Estimates for ideal, clean interfaces

Fm-3m GdSb(100) on Pmc21 AlGaN2(010) [wurtzite (10-10)]
functional: ML-r2SCAN+rVV10
remark: this method failed a lab check: work of separation
W<sub>sep</sub>: 1.52 J m-2

SrBiO<sub>3</sub>(011) (P2<sub>1</sub>/c) on top of B<sub>6</sub>As(0001) (R-3m)
functional: ML-r2SCAN+rVV10
W<sub>sep</sub>: 3.59 J m-2

Fm-3m TiN(100) on Cmcm SrSn(001)
functional: ML-r2SCAN+rVV10
W<sub>sep</sub>: 0.86 J m-2

I4/mcm Nb5Si3(101) on R-3m B13C2(01-12)
functional: ML-r2SCAN+rVV10
W<sub>sep</sub>: 4.77 J m-2

Sr<sub>2</sub>Ru<sub>3</sub>O<sub>10</sub>(100) (C2/m) on top of ScPO<sub>4</sub>(100) (I4<sub>1</sub>/amd)
functional: ML-r2SCAN+rVV10
remark: this method failed a lab check: work of separation
W<sub>sep</sub>: 0.76 J m-2

BaAg<sub>2</sub>(121) (Imma) on top of YB<sub>2</sub>(11-20) (P6/mmm)
functional: ML-r2SCAN+rVV10
W<sub>sep</sub>: 1.76 J m-2

Pd(111) (Fm-3m) on top of TiSb<sub>2</sub>(101) (I4/mcm)
functional: ML-r2SCAN+rVV10
W<sub>sep</sub>: 3.23 J m-2

NbAu<sub>2</sub>(10-10) (P6/mmm) on top of BeSiN<sub>2</sub>(100) (Pna2<sub>1</sub>)
functional: ML-r2SCAN+rVV10
remark: this method failed a lab check: work of separation
W<sub>sep</sub>: 3.99 J m-2

TaIr<sub>3</sub>(100) (Pm-3m) on top of NiB(111) (Cmcm)
functional: ML-r2SCAN+rVV10
W<sub>sep</sub>: 5.05 J m-2

dinickel silicide (100) [Pnma] on cesium hexachloroplatinate (100) [Fm$\bar{3}$m]
functional: ML-r2SCAN+rVV10
remark: this method failed a lab check: work of separation
W<sub>sep</sub>: 0.57 J m-2

Hf<sub>2</sub>Te(001) (C2/m) on top of Bi<sub>2</sub>O<sub>2</sub>S(021) (Pnnm)
functional: ML-r2SCAN+rVV10
remark: this method failed a lab check: work of separation
W<sub>sep</sub>: 0.91 J m-2

CdSe(110) (F-43m) on top of GaN(10-10) (P6<sub>3</sub>mc)
functional: ML-r2SCAN+rVV10
W<sub>sep</sub>: 0.73 J m-2

FePt(101) (P4/mmm) on top of MgTe(10-10) (P6<sub>3</sub>mc)
functional: ML-r2SCAN+rVV10
remark: this method failed a lab check: work of separation
W<sub>sep</sub>: 1.22 J m-2

AcH<sub>2</sub>(110) (Fm-3m) on top of Zr<sub>3</sub>Te(110) (I-4)
functional: ML-r2SCAN+rVV10
W<sub>sep</sub>: 1.95 J m-2

TiAlN<sub>2</sub>(110) (P4/mmm) [rock salt (100)] on top of TaB<sub>2</sub>(10-11) (P6/mmm)
functional: ML-r2SCAN+rVV10
W<sub>sep</sub>: 1.6 J m-2

I4/mcm Ta2Si(112) on Fm-3m Ag(110)
functional: ML-r2SCAN+rVV10
W<sub>sep</sub>: 2.59 J m-2